Rough figures, taken from calculations and perturbed at random

{"formula": "cubic BN", "case": "Si on B's site", "xc": "approximate HSE06", "thermodynamic charge transition level (+1/-1) from the valence band [eV]": 5.51}
{"formula": "4H-SiC", "sg": "P63mc", "case": "Al on Si's site next to interstitial C", "xc": "approximate HSE06", "transition level above valence band (+1/0) [eV]": 1.14}